{"formula": "Rb2LiRhCl6", "sg": "R3", "xc": "ML-r²SCAN shifted to the HSE06 gap", "direct absorption onset at α = 10 μm⁻¹ [eV]": 4.08}
{"formula": "Fe(110) on MoO3(100) (molybdite structure)", "xc": "ML-r²SCAN+rVV10", "remark": "this method failed a lab check", "wetting angle θ [°]": 108}